Estimated by a model fitted to DFT

Compound, Method, Interfacial work of separation [J/m^2]
F-43m yttrium platinum antimonide (110) on I4/mmm Na₂HgO₂(001), ML-predicted r2SCAN+rVV10, 0.9